Estimates, from a fitted model

# ML-estimated band gap [electron volts]; ML-estimated polycrystalline bulk modulus [GPa]
magnesium thallium selenide (Mg3Tl2Se4), 2.18, 32
Si2.9Ge0.1N4, 5.25, 250
tin calcium selenide (Sn0.17Ca0.83Se), 2.30, 52
SmZnAs0.92P0.08O, 1.90, 90
Sr5Fe4Se11 (Pmn21), 0.72, 42
AgAs3S5, 1.91, 22
calcium zinc telluride (Ca0.9766Zn0.0234Te) (F-43m), 3.83, 41
C0.95Br0.05, 1.84, 90
Zn0.84Cd0.16S, 3.29, 74
titanium magnesium oxide (Ti0.97Mg0.03O2), 3.21, 200
GaSb4S8, 1.71, 29
Li0.1Zn0.8Ge1.2Ga0.9N3, 3.18, 180
Fe-Ga-Al compound FeGa2.7Al0.3, 0.39, 100
Hg3Bi2(SeCl4)2, 3.09, 24
Na6PS5Br, 3.32, 26
Na4YMgSi2S7, 3.28, 41
BaSrSiS3.88Se0.12, 3.88, 38
Li0.1K0.9BiO2, 2.72, 32
ZnSb2S4, 1.79, 25
Rb2NaPS3.6Se0.4 (P-1), 3.01, 19
Ba3BiV2.2P0.8O12, 2.84, 61
calcium iron sulfide (CaFeS2), 1.26, 59
ZrS1.86O0.14 (P-3m1), 1.84, 38
Zr2Ag2P2S11 (Pnma), 2.27, 37
manganese cadmium antimonide (Mn2.1Cd0.9Sb2), 0.62, 42
tin tantalum oxide (Sn0.99Ta0.01O2), 3.85, 210
NdTa0.99TiSb0.01O6, 3.58, 150
Al0.6B0.4N, 5.91, 230
RbInTe2, 1.88, 17
Ag1.96Na0.04CuTaTe4, 1.52, 23
Pr0.85La0.15SbO4, 3.78, 140
NaZnFe2V3O12, 1.74, 90